Machine-learning estimates, not calculations

At the surrogate r2SCAN+rVV10 level, a LaAlO3(0001) (R-3c)/ZnS(110) (F-43m) junction shows a work of separation of 0.85 J/m². According to surrogate r2SCAN+rVV10, a MnBi(10-10) (P6_3/mmc)/BaNbO3(110) (Pm-3m) junction has a work of separation of 1.05 J/m². At the surrogate r2SCAN+rVV10 level, a ZrO2(11-1) (P2_1/c)/Si2CN4(100) (Aea2) junction shows a work of separation of 1.41 J/m². According to surrogate r2SCAN+rVV10, P63/m Ti3Se4(10-10) on P4/mmm FePt(100) has a work of separation of 2.76 J/m².